At the ML-DFT-HSE06 level, the sulfur self-interstitial (S_i) in TiInCu3S4 (No. 11) (remark: further charges may be stable) shows a (+/0) thermodynamic transition level above the valence band edge of 0.19 eV.

According to ML-r²SCAN+rVV10, the (100) surface plane of ZnFe2SiS4 (No. 62) has a valence band maximum below the vacuum level of 5.14 eV.

According to ML-DFT-r2SCAN, Rh2AuSi4 (R-3m) has a ΔE_f of -0.41 eV atom⁻¹.

According to ML-DFT-r2SCAN, AlGaBa (No. 187) has a ΔE_f of -0.43 eV atom⁻¹.